ML estimates for known or invented materials

[an ML model of a dielectric-dependent hybrid + SOC] Ba0.5Ca0.5HfO3/BiAl0.25Sc0.75O3 heterostructure, (001) orientation, at the in-plane lattice constant of BaTiO3 (remark: this method failed a lab check): band offset CBM(BiAl0.25Sc0.75O3) − CBM(Ba0.5Ca0.5HfO3) = -1.20 eV
[ML-r2SCAN] HfPt5Zn in P4/mmm: enthalpy of formation = -0.80 eV/atom
[ML-r2SCAN] amorphous SiO2/HfO2 with an oxide layer of 75% Ac and 25% Bi (remark: a learned potential made the glass; this method failed a lab check; the HfO2 is largely crystalline): shift in threshold voltage = -0.742 V
[ML-r2SCAN+rVV10] a-AlHfSiON (14.6 at.% Al, 14.2 at.% Hf, 10.7 at.% Si, 38.1 at.% O and 22.4 at.% N) (remark: a learned potential made the glass): Young's modulus E = 158 GPa
[ML-r2SCAN+rVV10] CeMn2Ge4AtSe9 in P-1: mh* = 3.7 m_e
[ML-r2SCAN] PaNiZn in Pnma: incompressibility = 126 GPa
[ML-r2SCAN] NaTi3W2N6(0001) surface in R-3m: E_vac − EF = 2.47 eV
[ML-r2SCAN] Ni5Nb3O12 in P1, neutral missing oxygen atom (V_O), O-rich: defect formation enthalpy ΔHf = 3.92 eV
[ML-r2SCAN+rVV10] δ-NbN (100)/CdCN2 (01-12) (remark: this method failed a lab check): work per unit area to separate the interface into two free surfaces = 1.14 J m⁻²
[ML-r2SCAN+D3] amorphous Ge26Se39S35 (remark: a learned potential made the glass): formation energy = -0.17 eV/atom
[ML-r2SCAN with HSE06 band edges] Pt3Si contact on InAlP2 (001) (remark: this method failed a lab check): barrier height ΦBn = 1.21 eV
[ML-r2SCAN] Zn3TeIr2AuSe6 in Fm-3m: bare plasma frequency ωpl = 2.20 eV
[ML-r2SCAN+rVV10] TiN (001) deposited on Y2Si2O7 (110) (remark: this method failed a lab check): reversible work per unit area to separate the interface into two free surfaces = 1.09 J m⁻²
[ML-r2SCAN] CaLa6Zn10Ni13 in P4/mbm: incompressibility = 90 GPa
[ML-r2SCAN+rVV10] SiC2N4 (110)/ZrRh3 (110) (remark: this method failed a lab check): work per unit area to separate the interface into two free surfaces = 1.54 J m⁻²
[ML-r2SCAN+rVV10] Cs2BeGeS4 in Fddd: mh* = 2.09 m_e